{"formula": "trigonal TiZr₅Hf₆Sr₁₂O₃₆", "sg": "P3̄m1", "xc": "ML-r2SCAN", "remark": "without LO-TO splitting", "highest phonon wavenumber at q = 0 (without LO–TO splitting) [cm⁻¹]": 851}
{"formula": "triclinic Ra₂SrAs₂O₈", "sg": "P1", "xc": "ML-r2SCAN", "remark": "without LO-TO splitting", "highest phonon wavenumber at q = 0 (without LO–TO splitting) [cm⁻¹]": 841}